These calculated values have been blurred a little, so none is exact

With approximate HSE06, we obtain for a nearest-neighbor pair of Lu replacing a Hf atom and La replacing a Hf atom in monoclinic HfO2 a binding energy for E_F pinned at mid-gap of 0.23 eV. With approximate HSE06, we obtain for the H_i-O_i complex in diamond cubic Si [Fd-3m] an equilibrium binding energy at the conduction band's bottom of 0.56 eV. Calculations on a nearest-neighbor pair of a zirconium atom occupying an indium site and carbon in place of one oxygen atom in bixbyite In2O3 [Ia-3] with approximate HSE06 yield a binding energy in the neutral charge state of -0.54 eV. With approximate HSE06, we obtain for a complex of B at a Si site and Hf at a Si site in low quartz (SiO2) a binding energy (positive if they attract) (between neutral defects) of 0.2 eV. With approximate HSE06, we obtain for C on the N site next to Mg at a Si site in beta-Si3N4 [P63/m] (remark: C_N–Mg_Si can rearrange into a lower defect) an energy gain upon C_N(+1) + Mg_Si(0) → C_N–Mg_Si(+1) of 1.41 eV. Calculations on Sr on the Zr sublattice as a nearest neighbour of Ga occupying one Zr site in monoclinic ZrO2 [P21/c] with approximate HSE06 (remark: the host may rearrange around Ga_Zr–Sr_Zr(-1); the host may rearrange around Sr_Zr(0)) yield a binding energy associated with Ga_Zr(-1) + Sr_Zr(0) → Ga_Zr–Sr_Zr(-1) of 1.79 eV. Calculations on O at a site normally held by F in the first coordination shell of substitutional La on the Ca site in CaF2 [Fm-3m] with approximate HSE06 yield a E_B (neutral) of 5.58 eV.